Rough figures, taken from calculations and perturbed at random.

If you need the segregation energy relative to bulk germanium for Mg in place of Ge or Si at the interface of Ge on Si(110) (0.8×10¹⁴ per cm²), approximate r2SCAN meta-GGA gives 0.03 eV.
We consider boron substituted for aluminum or gallium at the interface between AlAs and the GaAs(001) substrate (1.56 × 10¹⁴ atoms per square centimeter), for which the approximate r2SCAN meta-GGA ΔE_seg (AlAs bulk → interface) is about -0.2 eV.
Checked the approximate HSE06 hybrid DFT metastable transition level ε(-/2-) measured down from the CBM for interstitial O next to S replacing O in low quartz (SiO2) and got 2.80 eV.
Estimated transition level ε(0/-) measured from the VBM for W replacing Hf next to Sc replacing Hf in ordered Hf0.5Zr0.5O2 (Pc, monoclinic, modeled as an ordered alloy) (approximate r2SCAN meta-GGA): 2.60 eV.
In the case of substitutional Tl on Ge or Si sites at the Si0.75Ge0.25/Si(110) interface (1.19 × 10¹⁴ atoms per square centimeter) (remark: the alloy is an ordered stand-in), the segregation energy relative to bulk silicon from approximate HSE06 hybrid DFT is about -0.13 eV.
The metastable transition level ε(0/-) measured from the VBM for Ge replacing Y next to Ca replacing Y in cubic Y2O3 (Ia-3, cubic), according to approximate HSE06 hybrid DFT, is about 4.16 eV.
Here the transition level ε(6+/2+) measured from the VBM for a missing O atom next to N replacing O in tetragonal rutile SnO2 (remark: N_O–v_O(+6) may not be converged; the host may rearrange around N_O–v_O(+6)) is given by approximate HSE06 hybrid DFT as about 0.30 eV.
The table lists the approximate r²SCAN (Ansatz, unrelaxed, k points: 4) impurity segregation energy from the bulk for gallium incorporated on the silicon site surrounded by 1 Ti, 2 Ge and 2 Si (plane 2, site 2) in sample 2 of Si0.5Ge0.5 contacted with amorphous Ti0.50(Si,Ge)0.50 as about -0.7 eV.
Applied to O on N's site next to Ti on Al's site in wurtzite AlN (P63mc), approximate r2SCAN meta-GGA gives the pairing energy for O_N^{+} + Ti_Al^{-} → (O_N-Ti_Al)^{0} (> 0 is attractive) as about 0.8 eV.
Approximate HSE06 hybrid DFT | Al on La's site next to Y on La's site in hexagonal La2O3 (P-3m1) (remark: the host may rearrange around Al_La–Y_La(+1)) | pairing energy for Al_La^{+} + Y_La^{0} → (Al_La-Y_La)^{+} (> 0 is attractive) | 0.10 eV
With exchange and correlation described by approximate r2SCAN meta-GGA, the transition level ε(+/0) measured from the VBM for a H interstitial next to a missing Ge atom in α-quartz GeO2 (P3121, trigonal) (remark: v_Ge–H_i(+1) can rearrange into a lower defect; v_Ge–H_i can rearrange into a lower defect) is 1.81 eV.
With the approximate HSE06 hybrid DFT functional, the pairing energy for neutral defects (> 0 is attractive) for a H interstitial next to Re replacing Mo in 2H-MoS2 (P63/mmc, hexagonal) (remark: the donor level of Re_Mo is probably too deep) works out to 0.79 eV.
The approximate r²SCAN (Ansatz, on VASP's structure) value of the impurity segregation energy from the bulk for the boron impurity occupying silicon site 2 in plane 2, surrounded by 4 Si, at an amorphous Ni0.50Si0.50 contact on silicon (sample 3) is about -0.29 eV.
As for substitutional O on the N site at the AlN/GaN(0001) interface (0.71 × 10¹⁴ atoms per square centimeter), the ΔE_seg (AlN bulk → interface) with approximate r2SCAN meta-GGA comes out at about 0.03 eV.
Approximate r²SCAN with HSE06 band edges p-type barrier height for a NiAs2 contact on 6H-SiC(000-1) (remark: this method failed its lab check): 2.1 eV.
We consider Sc replacing Hf next to C replacing O in ordered Hf0.5Zr0.5O2 (Pc, monoclinic, modeled as an ordered alloy) (remark: the host may rearrange around C_O–Sc_Hf(+5); C_O–Sc_Hf(+5) may not be converged), for which the approximate HSE06 hybrid DFT metastable transition level ε(5+/4+) measured from the VBM is about 3.20 eV.
